Approximate values: calculated results with some random noise added.

The approximate r²SCAN result for the metastable transition level above valence band (-2/-3) of a H interstitial neighboring Ge substituting for Si in beta-Si3N4 (remark: some electrons of Ge_Si–H_i(-3) may be the host's own) is about 5.31 eV.
In approximate HSE06, the metastable transition level below conduction band (+2/+1) associated with a vacancy of As next to interstitial H in zinc-blende AlAs (F-43m) is about 1.41 eV.
Approximate r²SCAN | a H interstitial neighboring a substitutional Mg impurity in C (Fd-3m) | transition level above valence band (+1/0) | about 0.34 eV
Next is diffusion of the Mn_Cu-V_Cu complex in fcc Cu, where approximate r²SCAN puts the vacancy formation energy at 1.1 eV.
Entry for a F vacancy neighboring La substituting for Ca in fluorite CaF2 (remark: the host may rearrange around La_Ca(-2); some electrons of La_Ca(-2) may be the host's own; a lower state of La_Ca(-2) may be missing): approximate HSE06 binding energy (positive if they attract) (Fermi level at the conduction band's bottom) = about 0.14 eV.
Q: What is the approximate r²SCAN transition level above valence band (+1/-1) for an O interstitial neighboring a H interstitial in monoclinic HfO2? A: about 0.72 eV.
In the case of S substituting for O neighboring Fe substituting for Ga in monoclinic Ga2O3 (remark: Fe_Ga–S_O(+5) may not be converged; the host may rearrange around Fe_Ga–S_O(+5); S_O(+4) may not be converged; the host may rearrange around S_O(+4)), the binding energy (positive if they attract) (Fe_Ga(+1) + S_O(+4) → Fe_Ga–S_O(+5)) from approximate r²SCAN is about -0.36 eV.
System: tetragonal TaNi2(001) deposited on orthorhombic Ba3P4(100) (remark: this method failed a lab check: a barrier's change between two metals on one substrate); functional: approximate r²SCAN+rVV10 with HSE06 band edges; electron barrier: 0.4 eV.
What does approximate r²SCAN+rVV10 with HSE06 band edges give for the hole barrier of C2/m NbSb2(001) on I4/mmm Bi2O2Se(112) (remark: this method failed a lab check: a barrier's change between two metals on one substrate)? about 1.8 eV.
As for diffusion of the Sc_Ga-V_Ga complex in zinc-blende GaSb (-3 charge state), the top of the highest hop in which the guest moves with approximate HSE06 comes out at about 0.9 eV.
For Zn substituting for Al neighboring C substituting for O in α-Al2O3 (R-3c) (remark: C_O–Zn_Al(-2) is lower with its parts further apart), the transition level above valence band (-1/-2) at the approximate r²SCAN level of theory is 4.5 eV.
Applied to Sc substituting for Ga neighboring Al substituting for Ga in wurtzite GaN (P63mc), approximate HSE06 gives the binding energy (positive if they attract) (Fermi level at the conduction band's bottom) as 0.3 eV.
In approximate r²SCAN, the segregation energy per defect associated with a 2-fold supercell of the (10-13) grain boundary in ruthenium with sulfur replacing the host atoms at both the open site and the compact site is about -0.6 eV.
For Ga dissolved in Mo at 700 K, approximate r²SCAN gives the segregation energy at the deepest site as -0.95 eV.
For the binding energy (positive if they attract) (between neutral defects) of a H interstitial neighboring F substituting for O in monoclinic ZrO2 (P21/c), approximate HSE06 yields about 2.23 eV.
In approximate HSE06, the migration barrier (in all three dimensions) associated with migration of the C interstitial in bixbyite Sc2O3 (-2 charge state) is about 2.2 eV.
Using approximate r²SCAN, we find that the segregation energy (from the interior of In0.5Al0.5As) for the Te-on-As substitutional defect at the interface of In0.5Al0.5As on (001)-oriented In0.5Ga0.5As (0.72·10¹⁴ at./cm²) is -0.3 eV.
